Learned estimates of DFT results for known or invented materials (not calculations):

Al9Cu2Ho3 (#71), Al/Cu site exchange, charge: 0; ML-r²SCAN; E_f (close antisite pair) 0.33 eV
amorphous La0.68In0.25Zr0.07O0.75N0.52; ML-r2SCAN+rVV10 (remark: a learned potential made the glass); elastic modulus (E) 74 GPa
monolayer SnO on a Zn(0001) electrode; ML-r2SCAN+rVV10 with HSE06 band edges (remark: this method failed a lab check); Schottky barrier Φn 1.63 eV
NiGe on top of β-Ga2O3(-201); ML-r²SCAN; energy per unit interface area 1.50 J m⁻²